Surrogate-model predictions

We ran ML-predicted DFT-HSE06 on the magnesium-aluminum pair (Mg(Mo)–Al(Mo)) in 2H-molybdenum disulfide in P63/mmc, hexagonal and found that its binding energy of the complex (positive = bound) for Al(Mo)¹⁻ + Mg(Mo)¹⁻ -> (Al(Mo)–Mg(Mo))²⁻ is 0.58 eV. When N migration by the vacancy mechanism in NiSi2 in Fm-3m (fluorite-type, on Ni's site, paired with a vacancy of Ni) is calculated with ML-predicted DFT-r2SCAN, the migration barrier is 3.03 eV. We ran ML-estimated DFT-HSE06 on the hydrogen-sulfur pair (H(i)–S(O)) in cubic yttrium oxide in Ia-3, cubic and found that its binding energy of the complex (positive = bound) for S(O)⁰ + H(i)¹⁺ -> (S(O)–H(i))¹⁺ is 0.41 eV. When the chlorine-beryllium pair (Cl(O)–Be(Ti)) in anatase (titanium dioxide) is calculated with estimated DFT-HSE06, the binding energy of the complex (positive = bound) for Be(Ti)¹⁺ + Cl(O)³⁺ + h⁺ -> (Be(Ti)–Cl(O))⁵⁺ is 3.11 eV.